# Surrogate-model predictions for real and hypothetical materials

With ML-r2SCAN+rVV10, we obtain for orthorhombic Mn₃Fe₃Ge₂Te₉ [Cmmm, #65] a DOS(E_F) (with SOC) of 0.315 per eV per atom.